Approximate values: calculated results with some random noise added.

Property: 3D migration barrier; system: As-vacancy-assisted migration of As-site S in zinc-blende GaAs (2+ charge state) (remark: The guest and the vacancy have formal charges of one sign, so they may repel, and be kept together only by the definition); approximate r2SCAN meta-GGA value: 2.7 eV.
The approximate HSE06 hybrid DFT value of the association energy (positive = bound) for neutral defects for Mg incorporated on the Ga sublattice adjacent to N incorporated on the As sublattice in zinc-blende GaAs (F4̄3m) is 0.76 eV.
Result for P incorporated on the Si sublattice adjacent to P incorporated on the Si sublattice in zircon-type HfSiO₄ (remark: some electrons of P_Si–P_Si(-6) may be the host's own; P_Si–P_Si(-6) may not be converged; the host may rearrange around P_Si–P_Si(-6)), approximate HSE06 hybrid DFT level, metastable (5-/6-) charge transition level above the VBM: 6.15 eV.
Property: 3D migration barrier; system: O-vacancy-assisted migration of O-site N in rock-salt MgO (1+ charge state); approximate r2SCAN meta-GGA value: about 2.1 eV.
With exchange and correlation described by approximate HSE06 hybrid DFT, the E_m in the (0 0 1) plane for Si diffusing interstitially in tetragonal SnO (2+ charge state) (remark: r2SCAN's barrier changed by +0.76 eV from the smaller supercell to the larger, so it may not be converged in the cell's size; The r2SCAN search in 216 sites also met a path whose top is at only about 1.3 eV) is 1.9 eV.
For the transfer energy from bulk Si to bulk Ge of Zn in place of Ge or Si at the interface of Ge on Si(110) (1.59×10¹⁴ per cm²), approximate HSE06 hybrid DFT yields -0.96 eV.
Approximate r2SCAN meta-GGA puts the (1-/2-) charge transition level above the VBM for Li incorporated on the Ga sublattice adjacent to Zn incorporated on the Ga sublattice in β-Ga₂O₃ (C2/m) at 1.3 eV.
In this work, the barrier height for holes going from Si₀.₅Ge₀.₅ to Si for the Si₀.₅Ge₀.₅-on-Si(111) heterojunction (remark: the alloy is an ordered stand-in) at the approximate r2SCAN meta-GGA level is 0.44 eV.
